{"formula": "Mg3S(010) surface", "sg": "Cmmm", "xc": "ML-r²SCAN", "work function Φ [eV]": 3.4}
{"formula": "BiIrO4(11-1) surface", "sg": "C2/c", "xc": "ML-r²SCAN", "work function Φ [eV]": 5.0}
{"formula": "W9C(102) surface", "sg": "Amm2", "xc": "ML-r²SCAN", "work function Φ [eV]": 4.6}
{"formula": "Ni3Ag", "sg": "Pm-3n", "case": "(321) surface", "xc": "ML-r²SCAN+rVV10", "work function Φ [eV]": 4.5}
{"formula": "MgAl2Zn10Sb4Au2(111) surface", "sg": "P-42m", "xc": "ML-r²SCAN", "work function Φ [eV]": 4.3}
{"formula": "Sr4PdPt(001) surface", "sg": "P4/mmm", "xc": "ML-r²SCAN", "work function Φ [eV]": 2.8}
{"formula": "TiCrInCo3(10-12) surface", "sg": "P6_3/mmc", "xc": "ML-r²SCAN", "work function Φ [eV]": 4.2}
{"formula": "Bi5Te(150) surface", "sg": "Imm2", "xc": "ML-r²SCAN+rVV10", "work function Φ [eV]": 4.1}